Machine-learned estimates follow: all values approximate what the named method would give, and none is a calculation or measurement. Some random noise has been added.

Modelling TaN-ended ε-TaN-type TaN(11-21) coated with Sb(0001), with 7.9 atoms/nm² of Mn at the boundary (remark: this method has passed no lab check, and failed one on pairs that react) with ML-r2SCAN+rVV10, one finds that the relaxed work of separation (cost per unit area of detaching the film, with the impurity on the more favourable face) is 3.16 J/m2.
For P on a host lattice site at the junction of Tl (hcp) and Ge(111) (remark: an idealized interface), we find the ML-r2SCAN interface segregation energy to be about -1.5 eV.
In the ML-r2SCAN description of the Pt(111)/ZnO(10-10) (wurtzite structure) junction incorporating H impurities at 2.0e14 cm⁻² (remark: not checked against measurements), the relaxed separation work (lower of the values for leaving the impurity on the film or on the substrate) is 1.2 J/m².
The table lists the ML-r2SCAN relaxed work of adhesion for the interface between Mo(110) and rock salt-type ZrN(110) containing 2.3e14 C atoms per square centimetre (remark: not checked against measurements) as 3.0 J/m2.
Evaluating the interfacial work of separation for an interface holding an amount of Cl equivalent to 1.17 ML between K(110) and TaN-ended tungsten carbide-type TaN(10-11) (remark: this method has passed no lab check, and failed one on pairs that react) with ML-r2SCAN+rVV10 gives about 0.92 J/m2.
If you need the segregation energy per atom (most stable interface position minus a position inside the semiconductor) for the Cu/Si(001) interface with Sc at an interstitial site (remark: an idealized interface), ML-r2SCAN gives -2.2 eV.
Density functional theory with ML-HSE06 puts the pairwise binding energy for the W_Si substitutional defect and interstitial W in adjacent positions in the silicon lattice (remark: all defects neutral) at about 2.2 eV.
The table lists the ML-HSE06 neutral-pair binding energy (positive when the pair is more stable than its separate neutral parts) for the first-neighbour pair formed by As at a site normally held by Ge and S at an interstitial site in SiGe (F-43m) as 0.7 eV.
According to ML-HSE06, the binding energy (neutral pair relative to its separate neutral parts, positive if bound) for interstitial Hf in the first coordination shell of one Ni atom in an interstitial position in hafnon, HfSiO4 equals 0.59 eV.
This section concerns the interface between Co(0001) and N-ended MoN(11-20) (δ-MoN structure) containing 11.6 atoms of Cl per square nanometre (remark: not checked against measurements), whose relaxed interfacial work of separation in ML-r2SCAN is 0.7 J/m².
Estimated interface segregation energy for the NiSb/Si(001) heterointerface hosting Be substituting for Si (remark: an idealized interface) (ML-r2SCAN): -1.7 eV.
The value we adopt for the ML-r2SCAN interface segregation energy (referenced to the dopant inside the semiconductor, negative if the best interface site attracts it) of the Ti/SiGe(110) interface with the Pt_i defect (remark: an idealized interface) is about -2.6 eV.
Our ML-HSE06 estimate of the binding energy for the first-neighbour pair formed by substitutional Ag and substitutional Zr on the Si site in silicon (remark: all defects neutral) is 0.9 eV.
As for the Sn(100)/YF3(010) (β-YF3 structure) boundary decorated with C at an areal density of 2.7 nm^-2 (remark: not checked against measurements), the work of adhesion (energy per area to part the interface into relaxed surfaces, leaving the impurity where the energy is lower) with ML-r2SCAN comes out at about 0.2 J/m2.
